Predictions of a model fitted to DFT for materials that may not exist (not simulated directly)

At the ML-r²SCAN level, InGaNiSb$_{3}$ in C2/c shows a bulk elastic modulus of 63 GPa.